Rough figures, taken from calculations and perturbed at random

alpha-quartz SiO2, B_Si substitutional defect next to Hf occupying one Si site
functional: approximate HSE06
E_B (neutral): 0.32 eV

alpha-GaN, F atom at an interstitial site beside F substituting for N
functional: approximate HSE06
remark: F_i can rearrange into a lower defect
neutral complex dissociation energy: 4.65 eV

θ-Al2O3 (space group C2/m), F_O-N_O pair
functional: approximate HSE06
binding energy (attraction positive) for F_O(-1) + N_O(-1) → F_O–N_O(-2): 0.08 eV

bixbyite In2O3 (space group Ia-3), O interstitial and Hf occupying one In site on neighbouring sites
functional: approximate HSE06
binding energy for Hf_In(+1) + O_i(-2) → Hf_In–O_i(-1): 1.89 eV

beta-Si3N4, Mg on Si's site next to interstitial O
functional: approximate HSE06
remark: Mg_Si–O_i(+1) can rearrange into a lower defect; Mg_Si–O_i can rearrange into a lower defect
binding energy of the complex formed via Mg_Si(0) + O_i(+1) → Mg_Si–O_i(+1): 1.73 eV

beta-SiC, P on Si's site next to P on Si's site
functional: approximate HSE06
defect-pair binding energy for P_Si(+1) + P_Si(+1) → P_Si–P_Si(+2): -0.31 eV

bulk 2H-MoS2, Nb on Mo's site next to a vacancy of S
functional: approximate HSE06
binding energy (Fermi level at the valence band's top): 0.07 eV

monoclinic HfO2, nitrogen in place of one oxygen atom beside calcium replacing a hafnium atom
functional: approximate HSE06
remark: the host may rearrange around Ca_Hf–N_O(+5); Ca_Hf–N_O(+5) may not be converged; the host may rearrange around Ca_Hf(0); the host may rearrange around N_O(+6); N_O(+6) may not be converged
complex binding energy with E_F at the host's own trapped hole's level: 1.29 eV

HfZrO4 (space group Pc), extra H atom between lattice sites in the first coordination shell of Al at a site normally held by Hf, an ordered alloy
functional: approximate HSE06
reaction energy gain for Al_Hf(0) + H_i(+1) → Al_Hf–H_i(+1): 0.14 eV

wurtzite AlN, Zn_Al-Zr_Al pair
functional: approximate HSE06
charge-neutral pair binding energy: 3.68 eV

monoclinic Ga2O3, single Li atom replacing Ga and N occupying one O site on neighbouring sites
functional: approximate HSE06
binding energy (positive if they attract) (Li_Ga(-1) + N_O(+1) → Li_Ga–N_O(0)): 1.73 eV

C (space group Fd-3m), substitutional P on the C site next to substitutional B on the C site
functional: approximate HSE06
neutral complex dissociation energy: 6.13 eV